Surrogate-model predictions

| Compound | Theory | Ideal work of separation [J m⁻²] |
|---|---|---|
| β-WP2(010) on top of trigonal Ti6O(10-10) | estimated r2SCAN+rVV10 | 5.09 |